Predictions of a model fitted to DFT (not simulated directly).

triclinic Cl₄F₇H₂K₃OPb₄ [P1], (001) facet
functional: ML-r2SCAN
surface energy σ: 0.20 J/m^2

orthorhombic In₂S₄Sn [Cmcm], (001) facet
functional: ML-r2SCAN
surface energy σ: 0.24 J/m^2